Neural-network predictions (not simulated directly).

ML-r2SCAN run on orthorhombic Pb5HfPt4O15 (lead hafnium platinum oxide) (space group Cmm2) finished: electronic permittivity = 7.6
an ML model of the study of a defect (r2SCAN, against HSE06's band edges) run on tetragonal InAlP2 (indium aluminum phosphide) (space group P-4m2), Ir substituting for Al (IrAl) (remark: further charges may be stable) finished: defect's formation energy in mid-gap, under the growth that favours it = 2.8 eV
ML-r2SCAN run on tetragonal TbAgTe2 (terbium silver telluride) (space group P-421m) finished: static permittivity = 18
ML-r2SCAN run on orthorhombic P2Pt3S8 (space group Pbam), neutral vacancy on the P sublattice (VP), P-rich chemical potentials finished: defect formation energy = 3.0 eV